Neither calculated nor measured, every value below is a machine-learned model's estimate of what the named method would find. Some random noise has been added.

With exchange and correlation described by surrogate DFT-HSE06, the interstitial binding energy (relative to the existing neutral cluster and a distant neutral interstitial, positive if bound) for an extra fluorine atom between lattice sites bound to the Ga2V cluster in diamond cubic Si (Fd-3m, No. 227) is 2.82 eV.
What does surrogate DFT-HSE06 give for the total binding energy (neutral cluster relative to all its separate neutral parts, positive if bound) of a vacancy decorated with two S and one Zn on adjacent substitutional sites in Si? about 7.2 eV.
At the surrogate DFT-HSE06 level, the binding energy of the added interstitial for diamond cubic Si (Fd-3m) containing an interstitial zirconium atom attached to a vacancy whose nearest neighbours include four N (remark: all defects neutral) is 1.07 eV.
System: a nearest-neighbor Naᵢ–Zn_Ge pair in zinc-blende Si₀.₅Ge₀.₅ (ordered mixed crystal); functional: surrogate DFT-HSE06; binding energy (positive if they attract) (between neutral defects): 1.9 eV.
For a pair made of a Mn interstitial defect and a Hf interstitial defect in Si, the surrogate DFT-HSE06 binding energy (positive if they attract) (between neutral defects) is 1.36 eV.
Surrogate DFT-HSE06 trap binding energy (last interstitial only, all species neutral, positive if trapped) for the W_i defect trapped by a complex of one vacancy and two N on adjoining lattice sites in diamond cubic Si (Fd-3m): 2.5 eV.
Note that the surrogate DFT-HSE06 stepwise interstitial binding energy for a cluster of two Sb substituted next to a vacancy in diamond cubic silicon after capturing the Zr_i defect (remark: all defects neutral) is 2.2 eV.
The predicted incremental interstitial binding energy for the complex formed when an extra palladium atom between lattice sites joins the vacancy-dopant cluster Sb4V in diamond cubic Si (Fd-3m) (remark: all defects neutral), using surrogate DFT-HSE06, is 1.3 eV.
As for Sn substituting for Si next to Ta substituting for Ge in zinc-blende SiGe (ordered mixed crystal), the binding energy (positive if they attract) (between neutral defects) with surrogate DFT-HSE06 comes out at 0.7 eV.
Using surrogate DFT-HSE06, we find that the capture energy (drop in energy on adding one neutral interstitial to the neutral cluster) for a vacancy decorated with three As on adjacent substitutional sites in Si with an interstitial chlorine atom attached is 2.7 eV.
The binding energy (positive if they attract) (between neutral defects) obtained with surrogate DFT-HSE06 for a pair made of a substitutional Au atom and a Ti interstitial in Si is 2.1 eV.
For a system consisting of the vacancy-dopant cluster Te2AsV in diamond-cubic germanium (Fd-3m), the surrogate DFT-HSE06 total neutral-cluster binding energy is 6.5 eV.
